Surrogate-model predictions

ML-predicted r2SCAN+rVV10 predicts that P63/mmc VP(10-10) on Im-3m K(110) has a work of separation of 0.9 J/m².

ML-predicted r2SCAN+rVV10 gives P6222 NbSi2(10-10) on Fm-3m CdF2(110) (remark: this method failed a lab check: work of separation) a work of separation of 1.9 J/m².

ML-predicted r2SCAN+rVV10 gives a film of PdSi (101) on PbI2 (0001) (remark: this method failed a lab check: work of separation) a work of separation of 0.4 J/m².

ML-predicted r2SCAN+rVV10 predicts that a film of PdGa (100) on WSi2 (001) has a work of separation of 2.8 J/m².

ML-predicted r2SCAN+rVV10 predicts that Pm-3m ScPd3(110) on P4/nmm BiOCl(001) (remark: this method failed a lab check: work of separation) has a work of separation of 0.8 J/m².

ML-predicted r2SCAN+rVV10 gives a film of Ti (0001) on RbSmO2 (10-14) (remark: this method failed a lab check: work of separation) a work of separation of 1.7 J/m².

ML-predicted r2SCAN+rVV10 gives a film of Cr (100) on Rh (111) a work of separation of 4.7 J/m².

ML-predicted r2SCAN+rVV10 gives P-3m1 Mg3Sb2(10-11) on Fm-3m NaBr(110) a work of separation of 0.4 J/m².

ML-predicted r2SCAN+rVV10 predicts that a film of BaPd (111) on Pd (110) has a work of separation of 2.8 J/m².

ML-predicted r2SCAN+rVV10 predicts that a film of Ca3SnO (110) on cubic SrZrO3 (110) has a work of separation of 0.9 J/m².

ML-predicted r2SCAN+rVV10 gives a film of ZrSiSe (001) on MgNb2O6 (110) (remark: this method failed a lab check: work of separation) a work of separation of 0.4 J/m².

ML-predicted r2SCAN+rVV10 gives I41md NbAs(103) on Pnnm Pd2B(110) a work of separation of 1.9 J/m².

ML-predicted r2SCAN+rVV10 predicts that Fm-3m Ag(111) on Pm-3n Nb3Te(111) has a work of separation of 2.5 J/m².

ML-predicted r2SCAN+rVV10 predicts that a film of NiSi (111) on LuPd (100) has a work of separation of 3.6 J/m².

ML-predicted r2SCAN+rVV10 gives P21212 Pd7Se4(110) on Pnma BaCu2S2(100) (remark: this method failed a lab check: work of separation) a work of separation of 1.5 J/m².

ML-predicted r2SCAN+rVV10 gives a film of ZnF2 (100) on AlGaAs2 (112) [zincblende (110)] a work of separation of 1.2 J/m².

ML-predicted r2SCAN+rVV10 predicts that a film of PtSn (10-10) on Nb3Au (100) has a work of separation of 3.2 J/m².

ML-predicted r2SCAN+rVV10 gives a film of PaIr3 (100) on RbN3 (112) (remark: this method failed a lab check: work of separation) a work of separation of 0.9 J/m².

ML-predicted r2SCAN+rVV10 gives a film of ZrRh3 (100) on ZnAl2Se4 (100) (remark: this method failed a lab check: work of separation) a work of separation of 2.2 J/m².

ML-predicted r2SCAN+rVV10 predicts that Cmcm VB(010) on Im-3m Nb(110) has a work of separation of 5.3 J/m².

ML-predicted r2SCAN+rVV10 predicts that I41md TaP(001) on R-3c AlF3(10-14) (remark: this method failed a lab check: work of separation) has a work of separation of 1.4 J/m².

ML-predicted r2SCAN+rVV10 predicts that a film of CrB4 (101) on NiSb2 (010) has a work of separation of 1.7 J/m².

ML-predicted r2SCAN+rVV10 predicts that a film of δ-NbN (100) on Ni2In3 (10-10) has a work of separation of 1.7 J/m².

ML-predicted r2SCAN+rVV10 predicts that the Ga (010)/Nb-ended NbB2 (0001) interface (remark: this method has passed no lab check, and failed one on pairs that react) has a work of separation of 3.9 J/m².

ML-predicted r2SCAN+rVV10 gives P63/mmc Tc(0001) on Cmcm HfGe2(010) a work of separation of 3.8 J/m².

ML-predicted r2SCAN+rVV10 gives a film of Cr2O3 (0001) on SrF2 (111) a work of separation of 0.8 J/m².

ML-predicted r2SCAN+rVV10 predicts that a film of Ti3AlN (111) on Na (110) has a work of separation of 1.2 J/m².

ML-predicted r2SCAN+rVV10 gives a film of Ag (110) on Bi (01-12) a work of separation of 1.3 J/m².

ML-predicted r2SCAN+rVV10 gives R-3m Bi4Se3(0001) on F-43m AlP(111)A (remark: this method failed a lab check: work of separation) a work of separation of 1.2 J/m².

ML-predicted r2SCAN+rVV10 predicts that a film of Yb (111) on Ru (0001) has a work of separation of 3.3 J/m².

ML-predicted r2SCAN+rVV10 predicts that the Ca (001)/BeO (10−10) interface (remark: this method failed a lab check: a work of adhesion's change between two substrates) has a work of separation of 0.5 J/m².

ML-predicted r2SCAN+rVV10 gives a film of OsAs2 (010) on GaP (100) a work of separation of 1.6 J/m².